Surrogate-model predictions

crystal	space group	system	functional	result
HZO (HfZrO4)	Pc, monoclinic	H_i-Fe_i complex, atomically ordered alloy	ML-HSE06	binding energy (positive if they attract) (between neutral defects) 1.51 eV
bixbyite indium(III) oxide	Ia-3, cubic	Cl_i-As_O complex	estimated HSE06	binding energy (positive if they attract) (As_O(-1) + Cl_i(+1) → As_O–Cl_i(0)) 0.77 eV
wurtzite GaN	P63mc	interstitial H next to interstitial Li	surrogate HSE06	binding energy (positive if they attract) (between neutral defects) 1.75 eV
wurtzite zinc oxide	-	Re_Zn-C_Zn complex	ML-predicted HSE06	binding energy (positive if they attract) (C_Zn(0) + Re_Zn(+1) → C_Zn–Re_Zn(+1)) 0.87 eV
silicon-I	-	F_i-Cu_i complex	surrogate HSE06	binding energy (positive if they attract) (Cu_i(+1) + F_i(-1) → Cu_i–F_i(0)) 0.86 eV
monoclinic HfO2	P21/c	Al on Hf's site next to Cu on Hf's site	surrogate HSE06	binding energy (positive if they attract) (Al_Hf(-1) + Cu_Hf(-2) → Al_Hf–Cu_Hf(-3)) 0.18 eV
cubic cadmium telluride	-	Ti_Cd-Ca_Cd complex	estimated HSE06	binding energy (positive if they attract) (Fermi level at mid-gap) 0.08 eV
2H-tungsten diselenide	-	I_Se-Ga_W complex	ML-estimated HSE06	binding energy (positive if they attract) (Ga_W(-2) + I_Se(+1) → Ga_W–I_Se(-1)) 1.1 eV
diamond-cubic Ge	Fd-3m	Bi on Ge's site next to Zn on Ge's site	ML-predicted HSE06	binding energy (positive if they attract) (Bi_Ge(+1) + Zn_Ge(-2) → Bi_Ge–Zn_Ge(-1)) 0.8 eV
wurtzite AlN	P63mc	Zn on Al's site next to Zn on Al's site	ML-predicted HSE06	binding energy (positive if they attract) (Zn_Al(0) + Zn_Al(+1) → Zn_Al–Zn_Al(+1)) 0.19 eV
HfSiO4	I41/amd	N on O's site next to Re on Hf's site	ML-predicted HSE06	binding energy (positive if they attract) (N_O(0) + Re_Hf(+3) → N_O–Re_Hf(+3)) 0.45 eV
β-gallium(III) oxide	C2/m, monoclinic	Y_Ga-Mo_Ga complex	surrogate HSE06	binding energy (positive if they attract) (Fermi level at mid-gap) 0.06 eV
alpha-aluminum oxide	R-3c, rhombohedral	Cu_i-Be_i complex	estimated HSE06	binding energy (positive if they attract) (Fermi level at mid-gap) -0.4 eV
zinc-blende GaP	F-43m	B on Ga's site next to a vacancy of Ga	ML-predicted HSE06	binding energy (positive if they attract) (B_Ga(0) + v_Ga(-3) → B_Ga–v_Ga(-3)) 0.08 eV
rutile TiO2	P42/mnm	Be on Ti's site next to a vacancy of O	ML-predicted HSE06	binding energy (positive if they attract) (between neutral defects) 5.54 eV
tetragonal SrTiO3	I4/mcm	Ge on Ti's site next to a vacancy of O	ML-estimated HSE06	binding energy (positive if they attract) (Ge_Ti(0) + v_O(+2) → Ge_Ti–v_O(+2)) 0.07 eV
zinc-blende GaAs	F-43m	Si on As's site next to interstitial vanadium (V, which isn't a vacancy)	ML-estimated HSE06	binding energy (positive if they attract) (Si_As(-1) + vanadium_i(+1) → Si_As–vanadium_i(0)) 0.58 eV
beta-silicon nitride	-	Zr_Si-Se_N complex	ML-HSE06	binding energy (positive if they attract) (between neutral defects) 1.58 eV
baddeleyite (zirconium dioxide)	-	F_i-Ag_Zr complex	ML-predicted HSE06	binding energy (positive if they attract) (Ag_Zr(-1) + F_i(0) → Ag_Zr–F_i(-1)) 1.33 eV
4H-silicon carbide	-	complex of a vanadium atom occupying a C lattice site and a Ge atom occupying a Si lattice site	ML-predicted HSE06	binding energy (positive if they attract) (Ge_Si(0) + vanadium_C(+2) → Ge_Si–vanadium_C(+2)) 0.21 eV
wurtzite BeO	P63mc	Li on Be's site next to Zn on Be's site	ML-estimated HSE06	binding energy (positive if they attract) (Li_Be(-1) + Zn_Be(-2) → Li_Be–Zn_Be(-3)) -0.97 eV
zinc blende SiGe	F-43m, cubic	P_Si-Ga_Ge complex, atomically ordered alloy	surrogate HSE06	binding energy (positive if they attract) (Ga_Ge(-1) + P_Si(+1) → Ga_Ge–P_Si(0)) 0.63 eV
quartz (silica)	P3221, trigonal	P_Si-Ag_Si complex	ML-predicted HSE06	binding energy (positive if they attract) (Fermi level at the valence band's top) 0.19 eV
rutile germania	-	Li_i-N_O complex	ML-HSE06	binding energy (positive if they attract) (Fermi level at the conduction band's bottom) 0.7 eV
cubic yttria	-	Na_Y-Li_Y complex	surrogate HSE06	binding energy (positive if they attract) (Li_Y(-1) + Na_Y(-2) → Li_Y–Na_Y(-3)) 0.02 eV
alpha-tin monoxide	P4/nmm, tetragonal	V_Sn-Li_Sn complex	ML-HSE06	binding energy (positive if they attract) (between neutral defects) 0.29 eV
ZB indium phosphide	-	Cl_i-Si_In complex	ML-estimated HSE06	binding energy (positive if they attract) (Si_In(+1) + Cl_i(-1) → Si_In–Cl_i(0)) 0.63 eV
2H-tungsten disulfide	-	La_W-Ga_S complex	estimated HSE06	binding energy (positive if they attract) (Ga_S(0) + La_W(-1) → Ga_S–La_W(-1)) 0.67 eV
cubic Sc2O3	Ia-3	Mn on Sc's site next to Zr on Sc's site	ML-estimated HSE06	binding energy (positive if they attract) (Mn_Sc(-2) + Zr_Sc(-1) → Mn_Sc–Zr_Sc(-3)) 0.05 eV
sinoite (disilicon dinitride oxide)	-	Na_i-H_i complex	surrogate HSE06	binding energy (positive if they attract) (between neutral defects) 4.15 eV
cubic CeO2	-	Ag on Ce's site next to P on O's site	ML-predicted HSE06	binding energy (positive if they attract) (between neutral defects) 5.35 eV
zinc blende ZnSe	-	Y_Zn-N_Se complex	surrogate HSE06	binding energy (positive if they attract) (Fermi level at the valence band's top) 0.8 eV